Rough figures, taken from calculations and perturbed at random

zinc-blende GaAs (space group F-43m), Be on Ga's site next to Si on As's site
functional: approximate HSE06
E_C − ε(0/-1): 1.05 eV

MgO (space group Fm-3m), O-site C with an adjacent O vacancy with charge 0, rock-salt, unpaired electrons: 2
functional: approximate r2SCAN
remark: If the spin changes on the way, to 0 unpaired electrons, the barrier in r2SCAN could be as low as 3.45 eV; If the spin changes on the way, to 0 unpaired electrons, the barrier in HSE06 could be as low as 3.22 eV
diffusion barrier (in all three dimensions): 4.07 eV

zinc-blende InP, vacancy on the P sublattice paired with one Be atom in place of a host In atom at nearest-neighbour distance
functional: approximate HSE06
+2/0 level relative to the VBM: 0.7 eV

HfZrO4 (space group Pc), nearest-neighbor pair of lanthanum at a hafnium site and an aluminum atom occupying a hafnium site, an ordered alloy
functional: approximate HSE06
remark: the host may rearrange around Al_Hf–La_Hf(0)
binding energy (attraction positive) for Al_Hf(0) + La_Hf(0) → Al_Hf–La_Hf(0): 1.48 eV